Learned estimates of DFT results for possibly hypothetical materials (not first-principles results):

Task: estimate the ML-r2SCAN result for Y2MgCo3Si4 (P-4m2).
Answer: reflectance at a wavelength of 450 nm 40.8 %

Q: What does ML-r2SCAN give for Ir3AgSc2Zr3 (Pnma)?
A: The reflectance at a wavelength of 450 nm is 45.8 %.

Task: estimate the ML-r2SCAN result for TeCuAgAu (P4mm).
Answer: reflectance at a wavelength of 450 nm 45.2 %

Q: What does ML-r2SCAN give for Ga5Cu6Y3 (Immm)?
A: The reflectance at a wavelength of 450 nm is 47.8 %.

Q: What does ML-r2SCAN give for RhP3 (Im-3)?
A: The reflectance at a wavelength of 450 nm is 47.9 %.

Task: estimate the ML-r2SCAN result for GaRuNiCo (I-4m2).
Answer: reflectance at a wavelength of 450 nm 56.8 %

Task: estimate the ML-r2SCAN result for Ni4Ca3 (P-6m2).
Answer: reflectance at a wavelength of 450 nm 49.6 %

Task: estimate the ML-r2SCAN+rVV10 result for IrLu4Se3 (Cmmm).
Answer: reflectance at a wavelength of 450 nm 32.7 %